ML-RPBE predicts that the Mo$_3$OSe$_3$(10$\bar{1}$1) surface (R$\bar{3}$) has a ΔE_H (RPBE) of -0.22 eV.

ML-RPBE gives the (001) surface of AgRh7 (P4/mmm) a surface energy of 1.04 J/m².

ML-r²SCAN predicts that Hf$_5$Ti$_5$Fe$_8$SiRu (P4/mmm) has a bulk modulus of 184 GPa.

ML-r2SCAN+U+rVV10 gives CeReCl$_7$ (P4bm) a ΔE$_f$ of -1.57 eV/atom.

ML-r2SCAN and r2SCAN+rVV10 gives Ba$_3$RaSn$_2$P$_4$ (P$\bar{6}$c2) an optical dielectric constant of 9.4.

ML-r2SCAN+rVV10 gives monolayer ZrS2 on TaS2 an unrelaxed work of separation W$_{sep}$ of 0.26 J/m².

ML-r2SCAN+U gives Li2Ni2Mo3O12 (Pnma) a m$_h$ of 9.4 m_0.

ML-r²SCAN predicts that a ZrRu contact on AlGaN$_2$(0001) has an interfacial energy of 1.54 J/m².

ML-GGA-PBEsol predicts that Y$_{10}$As$_3$Se$_3$ (P$\bar{6}$2m) has a bulk modulus of 79 GPa.

ML-r²SCAN predicts that Ti$_3$Ga$_8$SiSn$_3$Mo$_6$C$_6$ (P6$_3$/mmc) has a ΔE$_f$ of -0.30 eV/atom.

ML-r²SCAN gives ScAl$_8$Fe$_7$AgPd$_7$ (P$\bar{6}$2m) a ΔE$_f$ of -0.44 eV/atom.

ML-r²SCAN predicts that HfZr$_2$As$_3$ (Amm2) has a Drude plasma energy ħΩ_p of 3.51 eV.

ML-r2SCAN+rVV10 gives monolayer SnS2 on Cd(10-10) an unrelaxed work of separation W$_{sep}$ of 0.50 J/m².

ML-r2SCAN+rVV10 with HSE06 band edges predicts that face-centered cubic Au(100) on top of orthorhombic Bi$_2$SiO$_5$(100) (remark: this method failed a lab check) has an n-type Schottky barrier of 1.04 eV.

ML-RPBE predicts that the Sr$_2$Pd$_6$BP(01$\bar{1}$2) surface (R$\bar{3}$m) has a ΔE_OH* (RPBE) of -0.91 eV.

ML-r²SCAN gives the Li$_3$B$_2$(10$\bar{1}$7) surface (R$\bar{3}$m) a surface energy of 0.61 J/m².

ML-r²SCAN gives Ba3Mg2In (Cmmm) a ΔE$_f$ of -0.20 eV/atom.

ML-HSE predicts that Zr on La's site in La2Te3O12 (C2/c) (remark: further charges may be stable) has an ε(1+/0) − E$_v$ of 3.25 eV.

ML-r²SCAN predicts that the GdZn$_2$InO$_5$(010) surface (P1) (from the bulk band edges) has an ionization potential (IP) of 5.98 eV.

ML-r2SCAN with HSE06 band edges gives $\mathrm{F_{S}}$ in tetragonal platinum(II) sulfide (under the most favorable growth conditions for the defect) (remark: further charges may be stable) a formation energy with the Fermi level at midgap of 1.33 eV.

ML-r²SCAN predicts that Pa$_2$AuIn$_3$ (Fmmm) has a predicted band gap of 0.00 eV.

ML-r²SCAN gives amorphous tellurium titanium aluminum strontium oxide (Ti/(Te+Ti+Al+Sr) = 0.27, Al/(Te+Ti+Al+Sr) = 0.2, Sr/(Te+Ti+Al+Sr) = 0.18) (remark: a learned potential made the glass) a formation energy per atom (ΔE$_f$) of -2.49 eV/atom.

ML-r2SCAN with HSE06 band edges predicts that a MgCu$_2$ contact on diamond(110) (remark: this method failed a lab check) has an n-type Schottky barrier of 4.15 eV.

ML-r2SCAN+rVV10 predicts that Ba$_2$In$_3$Sn$_2$O$_9$ (P$\bar{4}$m2) has a shear modulus of 49 GPa.